Machine-learning estimates, not calculations

surrogate r2SCAN+rVV10 predicts that Ir(111) in contact with PtSi(210) (MnP structure) (remark: this method has passed no lab check, and failed one on pairs that react) has a work of separation of 3.61 J/m².

surrogate r2SCAN+rVV10 predicts that the BaPd(010)/RuSb2(110) interface (remark: this method failed a lab check: work of separation) has a work of separation of 1.53 J/m².

surrogate r2SCAN+rVV10 gives the Hf(0001)/Bi2MgO6(101) interface (remark: this method failed a lab check: work of separation) a work of separation of 8.84 J/m².

surrogate r2SCAN+rVV10 gives the NiSb2(010)/LaMg(100) interface a work of separation of 2.97 J/m².

surrogate r2SCAN+rVV10 predicts that the AlN(10-10)/MgSiN2(120) interface has a work of separation of 4.79 J/m².

surrogate r2SCAN+rVV10 gives the SrMg(100)/Sr3SnO(100) interface a work of separation of 1.27 J/m².

surrogate r2SCAN+rVV10 gives Pm-3m HoRh(111) on I4/mcm Mo5Si3(110) a work of separation of 3.91 J/m².

surrogate r2SCAN+rVV10 predicts that the Zr2Se(100)/PdTe2(0001) interface has a work of separation of 1.5 J/m².

surrogate r2SCAN+rVV10 predicts that P6/mmm YSi2(10-10) on Pnma SrHfO3(010) (remark: this method failed a lab check: work of separation) has a work of separation of 1.23 J/m².

surrogate r2SCAN+rVV10 predicts that P4/mmm TiAlN2(001) [rock salt (100)] on F-43m AlP(110) (remark: this method failed a lab check: work of separation) has a work of separation of 1.13 J/m².

surrogate r2SCAN+rVV10 predicts that Pnma Ca2Si(100) on Pbcn AlTaO4(010) has a work of separation of 1.35 J/m².

surrogate r2SCAN+rVV10 gives Re(0001) in contact with Li-ended LiAlO2(101) (γ-LiAlO2 structure) (remark: this method failed a lab check: a work of adhesion's change between two substrates) a work of separation of 0.75 J/m².

surrogate r2SCAN+rVV10 predicts that Pm-3m YMg(100) on P4/nmm PrOI(001) (remark: this method failed a lab check: work of separation) has a work of separation of 0.51 J/m².

surrogate r2SCAN+rVV10 predicts that the HfGe2(010)/Ni3S2(10-11) interface has a work of separation of 2.2 J/m².

surrogate r2SCAN+rVV10 gives Fm-3m Cu(110) on P4/nmm SrHBr(001) (remark: this method failed a lab check: work of separation) a work of separation of 0.41 J/m².

surrogate r2SCAN+rVV10 predicts that the YbIn(111)/K2O(110) interface (remark: this method failed a lab check: work of separation) has a work of separation of 1.28 J/m².

surrogate r2SCAN+rVV10 gives Fm-3m Al(100) on I41/amd TiO2(101) (remark: this method failed a lab check: work of separation) a work of separation of 0.95 J/m².

surrogate r2SCAN+rVV10 gives the TaN(10-11) (P-62m)/AlB2(0001) interface a work of separation of 2.94 J/m².

surrogate r2SCAN+rVV10 gives Ni(001) in contact with TiC(110) (rock salt structure) (remark: this method has passed no lab check, and failed one on pairs that react) a work of separation of 4.98 J/m².

surrogate r2SCAN+rVV10 predicts that the NdTe(100)/HfSi2(010) interface has a work of separation of 1.88 J/m².

surrogate r2SCAN+rVV10 gives the Sc5Si3(10-10)/In(101) interface a work of separation of 2.2 J/m².

surrogate r2SCAN+rVV10 gives the CdTe(100)/monoclinic HfO2(11-1) interface a work of separation of 0.47 J/m².

surrogate r2SCAN+rVV10 gives Cd(0001) in contact with Si-ended W5Si3(110) (W5Si3 structure) (remark: this method has passed no lab check, and failed one on pairs that react) a work of separation of 1.37 J/m².

surrogate r2SCAN+rVV10 predicts that the NdTe(100)/CoPt(100) interface has a work of separation of 2.73 J/m².

surrogate r2SCAN+rVV10 predicts that the Y3Ge5(001)/CuInTe2(001) interface (remark: this method failed a lab check: work of separation) has a work of separation of 1.33 J/m².

surrogate r2SCAN+rVV10 predicts that R-3 Pd20Te7(11-20) on Pm-3m ScPt3(100) has a work of separation of 3.07 J/m².

surrogate r2SCAN+rVV10 predicts that the TmMg(100)/AuI(001) interface (remark: this method failed a lab check: work of separation) has a work of separation of 2.19 J/m².

surrogate r2SCAN+rVV10 gives the FePt(001)/KMgF3(110) interface (remark: this method failed a lab check: work of separation) a work of separation of 0.68 J/m².

surrogate r2SCAN+rVV10 gives the Au(111)/rhombohedral LaAlO3(01-12) interface (remark: this method failed a lab check: work of separation) a work of separation of 0.95 J/m².

surrogate r2SCAN+rVV10 predicts that the hexagonal C(0001)/Hf2Te(001) interface has a work of separation of 0.43 J/m².

surrogate r2SCAN+rVV10 gives Im-3m Nb(100) on Pm-3m ScAl3(100) a work of separation of 3.6 J/m².

surrogate r2SCAN+rVV10 predicts that the OsSb2(010)/CuInS2(101) interface has a work of separation of 0.91 J/m².